Estimates from a network trained on simulations for possibly hypothetical materials (not calculations)

Within ML-r2SCAN+rVV10, LiTlReCl6 (P-31c) is found to have an electron effective mass of 8.4 m_e. Within ML-r2SCAN+rVV10, tetragonal YbAtBr (P4/nmm) is found to have an electron effective mass of 0.42 m_e. Within ML-r2SCAN+rVV10, monoclinic BaAs2Se4 (Cc) is found to have an electron effective mass of 0.81 m_e. Within ML-r2SCAN, tetragonal RbBaSiO4 (I4mm) is found to have an electron effective mass of 3.5 m_e. Within ML-r2SCAN+rVV10, orthorhombic Ba2PtH4 (Pmmn) is found to have an electron effective mass of 0.67 m_e. monoclinic Cs2Cu2NpTe4 (C2/m) was studied in ML-r2SCAN+rVV10, where its electron effective mass equals 3.0 m_e. Within ML-r2SCAN, monoclinic Ba2Sr2Mn2Te3O3 (Cm) is found to have an electron effective mass of 0.87 m_e. Li3Sc2PuS6 (C2/m) was studied in ML-r2SCAN+rVV10, where its electron effective mass equals 9.0 m_e. monoclinic RbBiCl4 (P21/c) was studied in ML-r2SCAN+rVV10, where its electron effective mass equals 1.26 m_e. tetragonal Ca2MnHfO6 (I4/m) was studied in ML-r2SCAN+U, where its electron effective mass equals 0.71 m_e. Within ML-r2SCAN, orthorhombic RaReO4Cl (Pmn21) is found to have an electron effective mass of 9.1 m_e. orthorhombic LiMg4RhF12 (P21212) was studied in ML-r2SCAN, where its electron effective mass equals 18.5 m_e. Within ML-r2SCAN+U, scheelite ErCrO4 is found to have an electron effective mass of 2.43 m_e. orthorhombic Cs3Au3Bi2 (Ibam) was studied in ML-r2SCAN, where its electron effective mass equals 0.40 m_e. monoclinic PbAc2Br8 (C2/m) was studied in ML-r2SCAN+rVV10, where its electron effective mass equals 1.29 m_e. Na3Ga3W2O12 (Ia-3d) was studied in ML-r2SCAN, where its electron effective mass equals 1.30 m_e. Within ML-r2SCAN, orthorhombic Nd2S3 is found to have an electron effective mass of 0.46 m_e. cubic TcAs (P213) was studied in ML-r2SCAN, where its electron effective mass equals 2.14 m_e. rhombohedral BaMg2MoO6 (R-3) was studied in ML-r2SCAN, where its electron effective mass equals 2.23 m_e. Within ML-r2SCAN+U, triclinic Gd7Lu7TiCoO24 (P-1) is found to have an electron effective mass of 21.9 m_e. BaAgScTe2Se (Cmcm) was studied in ML-r2SCAN+rVV10, where its electron effective mass equals 0.64 m_e. Within ML-r2SCAN+rVV10, KRb2Li3Ag3Cl9 (Cmcm) is found to have an electron effective mass of 0.49 m_e. Within ML-r2SCAN+rVV10, monoclinic Ca6AsN2Br3 (C2/m) is found to have an electron effective mass of 0.61 m_e. C4H12CoO9 (Cc) was studied in ML-r2SCAN+U, where its electron effective mass equals 21.1 m_e. tetragonal Ti2Al5Fe3Hg4O20 (P4bm) was studied in ML-r2SCAN+U, where its electron effective mass equals 0.59 m_e. Within ML-r2SCAN, monoclinic Ag2CoF8 (P21/c) is found to have an electron effective mass of 2.26 m_e. Within ML-r2SCAN+rVV10, orthorhombic Ge3H10N2O5 (Pna21) is found to have an electron effective mass of 1.17 m_e. Within ML-r2SCAN+U, monoclinic BaCoSbO5 (C2/m) is found to have an electron effective mass of 18.0 m_e. Within ML-r2SCAN+rVV10, monoclinic Zn7CdH13C6BrO11 (C2/c) is found to have an electron effective mass of 0.89 m_e. NaBa2ReO6 (P21/c) was studied in ML-r2SCAN, where its electron effective mass equals 1.27 m_e. tetragonal CrCu2PdSO9 (P-4) was studied in ML-r2SCAN+U, where its electron effective mass equals 6.5 m_e. Within ML-r2SCAN, tetragonal Sr2ZnRhO6 (I4/m) is found to have an electron effective mass of 1.65 m_e.